formula, method, remark, formation energy [eV/atom]
a-Te₀.₈₇Se₀.₀₇Sb₀.₀₆, ML-r2SCAN+D3, a learned potential made the glass, 0.09
a-Sc₀.₄₅Al₀.₂₉Si₀.₂₆O₁.₆₃, ML-r2SCAN meta-GGA, a learned potential made the glass, -3.31
amorphous silicon tantalum oxynitride (Si₀.₇₈Ta₀.₂₂O₁.₃₃₃N₀.₅₁₈), ML-r2SCAN meta-GGA, a learned potential made the glass, -2.29
a-S₀.₇₃Ge₀.₁₅Sb₀.₁₂, ML-r2SCAN+D3, a learned potential made the glass, -0.16